ML-r2SCAN gives Mg3Ir5Sn2 in P4/mbm an interband ε2 (1.25 eV) of 23.6.

ML-r2SCAN gives cubic TiNbCrFe in F-43m an interband ε2 (1.25 eV) of 24.6.

ML-r2SCAN predicts that rhombohedral CoSbS2 in R-3m has an interband ε2 (1.25 eV) of 13.7.

ML-r2SCAN predicts that monoclinic Y15B3Ir13 in C2/c has an interband ε2 (1.25 eV) of 29.8.

ML-r2SCAN gives tetragonal Sr3ScSn12 in P4/mmm an interband ε2 (1.25 eV) of 58.9.

ML-r2SCAN gives monoclinic La2InSi in P21/m an interband ε2 (1.25 eV) of 18.4.

ML-r2SCAN predicts that orthorhombic V6Si4Ni2Au9 in Cmcm has an interband ε2 (1.25 eV) of 31.4.

ML-r2SCAN predicts that orthorhombic Sr4Ca2Al8Zn4Ga9Sn3 in Amm2 has an interband ε2 (1.25 eV) of 38.4.